Estimated by a model fitted to DFT

P4/mmm MnIr(101) on Pbcn Mo2C(010) by ML-r2SCAN+rVV10 => ideal work of separation 4.26 J/m^2
CrSi2-type TaGe2(10-10) on triclinic Te3SeO8(001) by ML-r2SCAN+rVV10 (remark: this method failed a lab check: work of separation) => ideal work of separation 1.3 J/m^2
In(101) on TaB(111) (CrB structure) by ML-r2SCAN+rVV10 (remark: this method has passed no lab check, and failed one on pairs that react) => ideal work of separation 2.37 J/m^2
orthorhombic perovskite NdGaO3(001) on cubic Si(110) by ML-r2SCAN+rVV10 => ideal work of separation 2.12 J/m^2
calcium ferrite-type SrIn2O4(100) on trigonal TiS2(0001) by ML-r2SCAN+rVV10 => ideal work of separation 0.5 J/m^2
I41md NbAs(103) on Pbam Ti9Se2(100) by ML-r2SCAN+rVV10 => ideal work of separation 3.8 J/m^2
NaCl-type InTe(111) on α-V3S(110) by ML-r2SCAN+rVV10 => ideal work of separation 1.55 J/m^2
P6/mmm ThNi2(10-10) on Fm-3m PtSn2(111) by ML-r2SCAN+rVV10 => ideal work of separation 2.82 J/m^2
orthorhombic LaRh(010) on cubic SrTiO3(110) by ML-r2SCAN+rVV10 (remark: this method failed a lab check: work of separation) => ideal work of separation 1.25 J/m^2
WC-type ZrTe(10-11) on monoclinic MoO2(100) by ML-r2SCAN+rVV10 => ideal work of separation 2.66 J/m^2
delafossite PtCoO2(11-20) on tetragonal TaAs(001) by ML-r2SCAN+rVV10 => ideal work of separation 4.7 J/m^2
tetragonal Ti4O5(101) on body-centered cubic Li(110) by ML-r2SCAN+rVV10 => ideal work of separation 2.02 J/m^2
layered perovskite Ca3Ti2O7(100) on tetragonal Cu2ZnGeS4(001) by ML-r2SCAN+rVV10 => ideal work of separation 0.95 J/m^2
hexagonal BaAg5(0001) on tetragonal Ba2SnO4(001) by ML-r2SCAN+rVV10 (remark: this method failed a lab check: work of separation) => ideal work of separation 0.68 J/m^2
cubic BaSnO3(100) on rhombohedral NaHoS2(10-14) by ML-r2SCAN+rVV10 => ideal work of separation 1.83 J/m^2
Al(111) coating on Ta2O5(100) by ML-r2SCAN+rVV10 (remark: this method failed a lab check: a work of adhesion's change between two substrates) => ideal work of separation 0.97 J/m^2